| Compound | Functional | Remark | n-type barrier height [eV] |
|---|---|---|---|
| film of Nb$_3$In on AlSb(001) | ML-r2SCAN with HSE06 band edges | this method failed a lab check | 1.0 |
| Ti2AlN on Ge(001) | ML-r2SCAN with HSE06 band edges | this method failed a lab check | 0.5 |
| film of FeB$_4$ on ZnS(001) | ML-r2SCAN with HSE06 band edges | this method failed a lab check | 1.2 |
| film of V$_3$Si on ZnO(10$\bar{1}$0) | ML-r2SCAN with HSE06 band edges | this method failed a lab check | -0.1 |
| film of IrSn on c-BN(001) | ML-r2SCAN with HSE06 band edges | this method failed a lab check | 3.6 |
| film of Pd$_5$B$_2$ on ZnTe(001) | ML-r2SCAN with HSE06 band edges | this method failed a lab check | 1.3 |
| film of RhSn$_2$ on AlGaN$_2$(10$\bar{1}$0) | ML-r2SCAN with HSE06 band edges | this method failed a lab check | 2.1 |
| YIn3 on F-terminated diamond(110) | ML-r2SCAN with HSE06 band edges | this method failed a lab check | 0.6 |
| TaNi2 on InAlAs2(001) | ML-r2SCAN with HSE06 band edges | this method failed a lab check | 0.6 |
| film of ZrOs on GaP(001) | ML-r2SCAN with HSE06 band edges | this method failed a lab check | 0.9 |
| YC2 on GaP(001) | ML-r2SCAN with HSE06 band edges | this method failed a lab check | 1.0 |
| film of TaSn$_2$ on Si(001), with interfacial Sr | ML-r2SCAN with HSE06 band edges | this method failed a lab check | 0.3 |